At the ML-r2SCAN level, Mn and Mg on each other's sites in hexagonal MnMgSi (space group P6̄2m) (charge: 0) shows a formation energy of a pair of neighbouring anti-site defects of 0.66 eV. At the ML-r2SCAN level, Sn and Mn on each other's sites in tetragonal Sn₂Mn₂Ca (space group I4/mmm) (charge: 0) shows a formation energy of a pair of neighbouring anti-site defects of 1.88 eV. According to ML-r2SCAN, Na and V on each other's sites in monoclinic VNa₃O₄ (space group C2/c) (charge: 0) has a formation energy of a pair of neighbouring anti-site defects of 4.15 eV. According to ML-r2SCAN, V and Cu on each other's sites in triclinic VPt₂CuO₇ (space group P1̄) (charge: 0) has a formation energy of a pair of neighbouring anti-site defects of 1.46 eV. According to ML-r2SCAN, Ta and Rh on each other's sites in cubic RhTa₃Ge₂C (space group Fd3̄m) (charge: 0) has a formation energy of a pair of neighbouring anti-site defects of 2.16 eV. According to ML-r2SCAN, Be and Zn on each other's sites in triclinic Cd₂Zn₃₅Be₃Te₁₆S₂₄ (space group P1) (charge: 0) has a formation energy of a pair of neighbouring anti-site defects of -0.18 eV. According to ML-r2SCAN, Pd and Zn on each other's sites in orthorhombic Zn₃PdBa₂ (space group Pmm2) (charge: 0) has a formation energy of a pair of neighbouring anti-site defects of 0.14 eV. At the ML-r2SCAN+rVV10 level, In and Ga on each other's sites in InGa3P4 (space group P-43m) (charge: 0) shows a formation energy of a pair of neighbouring anti-site defects of -0.05 eV. At the ML-r2SCAN level, Co and Ce on each other's sites in orthorhombic Al₄CoCe (space group Pmma) (charge: 0) shows a formation energy of a pair of neighbouring anti-site defects of 4.42 eV. At the ML-r2SCAN level, N and O on each other's sites in tetragonal Si₂ON₂ (space group I4/mmm) (charge: 0) shows a formation energy of a pair of neighbouring anti-site defects of 2.29 eV. According to ML-r2SCAN, Cd and Co on each other's sites in cubic Cd₂CoTi₃N (space group Fd3̄m) (charge: 0) has a formation energy of a pair of neighbouring anti-site defects of 1.02 eV. According to ML-r2SCAN, Al and Ga on each other's sites in cubic AlGa₁₅N₁₆ (space group Im3̄m) (charge: 0) has a formation energy of a pair of neighbouring anti-site defects of -0.63 eV. At the ML-r2SCAN+U level, Mn and Sb on each other's sites in cubic Mn₃Sb₄O₆F₆ (space group I4̄3m) (charge: 0) shows a formation energy of a pair of neighbouring anti-site defects of 1.91 eV. At the ML-r2SCAN level, Sr and Ga on each other's sites in orthorhombic Ga₂Sr₂O₅ (space group Ima2) (charge: 0) shows a formation energy of a pair of neighbouring anti-site defects of 3.21 eV. At the ML-r2SCAN+U level, Ti and Fe on each other's sites in FeTiO3 (space group P1) (charge: 0) shows a formation energy of a pair of neighbouring anti-site defects of 0.40 eV. According to ML-r2SCAN, La and Pt on each other's sites in cubic Pt₁₁Cu₃La₃ (space group Im3̄m) (charge: 0) has a formation energy of a pair of neighbouring anti-site defects of 4.00 eV. According to ML-r2SCAN, Zn and In on each other's sites in trigonal Sn₄In₂Zn₂Ba₃ (space group P3̄m1) (charge: 0) has a formation energy of a pair of neighbouring anti-site defects of 0.16 eV. According to ML-r2SCAN, F and Ag on each other's sites in monoclinic Ag₂Cs₃F₆ (space group C2/c) (charge: 0) has a formation energy of a pair of neighbouring anti-site defects of 2.13 eV. At the ML-r2SCAN level, Zr and Zn on each other's sites in ZrZn5P (space group P4/mmm) (charge: 0) shows a formation energy of a pair of neighbouring anti-site defects of 1.93 eV. According to ML-r2SCAN, Sc and Zn on each other's sites in monoclinic Sc₂ZnTe₄ (space group C2/m) (charge: 0) has a formation energy of a pair of neighbouring anti-site defects of 0.67 eV. At the ML-r2SCAN level, Ni and Ga on each other's sites in trigonal Ga₈ZnNi₉ (space group P3̄1m) (charge: 0) shows a formation energy of a pair of neighbouring anti-site defects of 0.94 eV. According to ML-r2SCAN, Ga and Sn on each other's sites in orthorhombic SnGaLa (space group Cmcm) (charge: 0) has a formation energy of a pair of neighbouring anti-site defects of 0.42 eV. According to ML-r2SCAN, Sb and S on each other's sites in rhombohedral TiSbS₂ (space group R3̄m) (charge: 0) has a formation energy of a pair of neighbouring anti-site defects of 2.10 eV. According to ML-r2SCAN+rVV10, Sb and Rb on each other's sites in rhombohedral CdRb₄Sb₂ (space group R3̄m) (charge: 0) has a formation energy of a pair of neighbouring anti-site defects of 2.82 eV. According to ML-r2SCAN, Ga and Ta on each other's sites in tetragonal Ga₂Ta₃ (space group P4/mbm) (charge: 0) has a formation energy of a pair of neighbouring anti-site defects of 4.26 eV. According to ML-r2SCAN, Al and Zn on each other's sites in AlZnSe (space group R3m) (charge: 0) has a formation energy of a pair of neighbouring anti-site defects of 0.38 eV. According to ML-r2SCAN, Ag and Sb on each other's sites in hexagonal Sr₂AgSbP₃Au₃ (space group P6̄2m) (charge: 0) has a formation energy of a pair of neighbouring anti-site defects of 0.56 eV. At the ML-r2SCAN level, Ba and Ga on each other's sites in orthorhombic GaMgBa (space group Pnma) (charge: 0) shows a formation energy of a pair of neighbouring anti-site defects of 2.11 eV. At the ML-r2SCAN level, Mo and Si on each other's sites in orthorhombic CrMo₂Si₆ (space group C222) (charge: 0) shows a formation energy of a pair of neighbouring anti-site defects of 4.33 eV. According to ML-r2SCAN+rVV10, Sb and S on each other's sites in trigonal Pt₃Sb₂S₈ (space group P3̄m1) (charge: 0) has a formation energy of a pair of neighbouring anti-site defects of 1.72 eV. At the ML-r2SCAN level, Ag and Cr on each other's sites in tetragonal Ag₄Cr (space group I4/m) (charge: 0) shows a formation energy of a pair of neighbouring anti-site defects of 0.02 eV. According to ML-r2SCAN+rVV10, Pt and Te on each other's sites in moncheite (PtTe₂) (charge: 0) has a formation energy of a pair of neighbouring anti-site defects of 2.39 eV.